Surrogate-model predictions

| Crystal | Functional | Remark | Work of separation [J/m^2] |
|---|---|---|---|
| AgGaS2(110) [I-42d]/KErS2(0001) [R-3m] junction | ML-predicted r2SCAN+rVV10 | - | 0.31 |
| C2/m NbSb2(10-1) on P-3m1 Ac2O3(0001) | ML-predicted r2SCAN+rVV10 | this method failed a lab check: work of separation | 0.95 |